- Bi1 Ga3 O6 (P4332, no. 212): ML-HSE06 high-frequency relative permittivity 4.3
- non-crystalline aluminum lanthanum silicon oxide (La/(Al+La+Si) = 0.34, Si/(Al+La+Si) = 0.19): an ML model of a learned potential density ρ 4.2 g/cm3
- AgBr(100) [Fm-3m]/Te(10-10) [P3121] interface, coincidence cell 2: ML-r2SCAN+rVV10 (remark: this method failed a lab check) work of interfacial separation 0.4 J/m^2
- non-crystalline tantalum lead titanium oxide (Pb/(Ta+Pb+Ti) = 0.23, Ti/(Ta+Pb+Ti) = 0.18): ML-r²SCAN (remark: a learned potential made the glass) ε(0) 22
- Zr3O(0001) [R-3c]/CoAl(110) [Pm-3m] interface: ML-r2SCAN+rVV10 (remark: this method failed a lab check) work of interfacial separation 4.5 J/m^2
- body-centered tetragonal In, dilute-limit Y incorporation: ML-r²SCAN solution enthalpy referenced to the pure solute element -1.5 eV
- K2 S3 Te1(011) surface (P21/c, no. 14): ML-r²SCAN ionisation energy 5.1 eV
- Pd3 Si1 Sn4 V4 (Cm, no. 8): ML-GGA-PBEsol predicted electronic band gap 0.0 eV